Estimates, from a fitted model

# ML-estimated highest Γ-point phonon frequency [cm-1]
Rb5SnP3 is 310
Eu3Y2Mg4Ge5 is 260
KCuN2 is 1600
Sc3NdPd (Pm-3m, #221) is 220
Ca4Nb2W2O15 is 920
NaAgGe2 is 290
Al7Si5Zr4 is 400
TlZnAsTe is 220
MnH8C2Se2N2O4 is 3300
Al2FeS4 is 510
RbNdSiO4 is 940
Sr4Mo3O12 is 870
SrZr(GeO3)3 is 910
Br3OV is 880
HgCu2 is 210
PbS2 (P42/mnm) is 470